# Machine-learning estimates for materials that may not exist (not first-principles results)

Ca12 Hg4 Mg4 S5 Se15 in Cc, no. 9 was studied in ML-hybrid DFT (HSE06), where its electronic dielectric constant equals 5.35.

Within ML-DFT (r2SCAN), Al10 V12 Y5 Zn4 in P-3, no. 147 is found to have a shear modulus μ of 58 GPa.

Within ML-hybrid DFT (HSE06), a Ge dopant on a Sb site (GeSb) in F1 Mg1 Sb1 Sr1 in P4/nmm, no. 129 (remark: further charges may be stable) is found to have an acceptor ionization energy (0/-1) of 0.57 eV.

a (001)-oriented Ag1 Al1 S4 Zn2 surface in P-42m, no. 111 was studied in ML-r²SCAN+rVV10, where its ionization energy equals 5.55 eV.

Within ML-r²SCAN+rVV10, amorphous (TiO2)0.51(ZnO)0.21(SrO)0.15(MgO)0.13 (remark: a learned potential made the glass) is found to have a Young modulus of 101 GPa.

the Y (0001)/LiF (110) interface was studied in ML-r²SCAN+rVV10 with HSE06 band edges, where its n-type Schottky barrier height equals 4.11 eV.

CdSe (cadmium selenide) in P63/mmc, no. 194 was studied in ML-DFT (r2SCAN), where its average electron effective mass equals 0.128 mₑ.

La3GeSb2 in Immm was studied in ML-r²SCAN+rVV10, where its ħω_p equals 2.76 eV.

Within ML-r²SCAN+U, Na2BiSO2 in Cmcm is found to have a ΔE_f of -1.29 eV per atom.

NaAm(NO2)4 in C2/c was studied in ML-hybrid DFT (HSE06), where its estimated VBM–CBM gap equals 2.88 eV.

a (311)-oriented Fe2 Ir1 Ti1 surface in Fm-3m, no. 225 was studied in ML-DFT (r2SCAN), where its energy of nitrogen adsorption with the regularized-restored SCAN (r²SCAN) functional equals -1.82 eV.

amorphous (SiO2)0.62(Ga2O3)0.17(GeO2)0.211 was studied in ML-DFT (r2SCAN) (remark: a learned potential made the glass), where its ε_s equals 5.53.

Cd1 Ga4 Sb4 Se1 in Pmn21, no. 31 was studied in ML-DFT (r2SCAN), where its electronic dielectric constant equals 13.3.

Re/AlGaN2 (0001) was studied in ML-r²SCAN with HSE06 band edges (remark: this method failed a lab check), where its n-type Schottky barrier height equals 2.07 eV.

Pd2Ga/AlP (001) was studied in ML-DFT (r2SCAN), where its interface energy E_int equals 0.91 J/m^2.

Within ML-DFT (r2SCAN), Ca2MgCrN4 in Pmmn is found to have an electronic dielectric constant of 5.91.